# Neural-network predictions for materials that may not exist

ML-r2SCAN+rVV10 predicts that FrBiCdCl$_{6}$ (space group No. 149) has a hole mass of 12.9 m_e.
ML-HSE06 with spin-orbit coupling where it matters, averaged at 300 K, over all directions predicts that AgBeInS$_{3}$ (space group No. 8) has a mean hole mass in HSE06 of 0.82 mₑ.